Estimated by a model fitted to DFT

compound & theory & remark & result \\
\hline
Sr(001) on LaPO4(001) (monazite structure) & ML-estimated r²SCAN+rVV10 & this method failed a lab check: a work of adhesion's change between two substrates & interface separation energy 0.9 J/m2 \\
CaAl$_4$O$_7$(100) covered by Nb$_2$AlC(0001) & ML-estimated r²SCAN+rVV10 & this method failed a lab check: work of separation & work of separation per unit area 2.3 J/m2 \\
K(110) on Sr-ended SrZrO3(010) (orthorhombic perovskite structure) & ML-estimated r²SCAN+rVV10 & this method failed a lab check: a work of adhesion's change between two substrates & interface separation energy 0.4 J/m2 \\
YPtSb(110) covered by YbIn(110) & ML-estimated r²SCAN+rVV10 & this method failed a lab check: work of separation & work of separation per unit area 2 J/m2 \\
I4/mmm Mn2Au(103) on Pm-3m HoRh(110) & ML-estimated r²SCAN+rVV10 & - & work of separation per unit area 2.7 J/m2 \\
CaWO$_4$(101) covered by Pd$_2$Si(10-10) & ML-estimated r²SCAN+rVV10 & this method failed a lab check: work of separation & work of separation per unit area 0.7 J/m2 \\
Pm-3m Fe4N(100) on P63/mmc Ti2AlC(0001) & ML-estimated r²SCAN+rVV10 & - & work of separation per unit area 4.4 J/m2 \\
AlO$_2$H(100) covered by Ba$_3$In$_2$O$_6$(001) & ML-estimated r²SCAN+rVV10 & - & work of separation per unit area 0.8 J/m2 \\